* orthorhombic Hf3RhSi3 [Cmcm]: ML-DFT (r2SCAN) r.m.s. Fermi speed 3.81 ×10⁵ m/s
* Ca16Ga7AlP8N32 [Cm]: ML-r2SCANh estimated band gap including spin-orbit coupling 3.65 eV
* orthorhombic Ag2MoS4Si [Pmn21], at 300 K: ML-DFT (r2SCAN) constant-volume volumetric heat capacity ρc_v 1.77 MJ/(m³ K)
* hexagonal AsMgNSr2 [P63/mmc]: ML-DFT (r2SCAN) m_e*[001] 0.270 m₀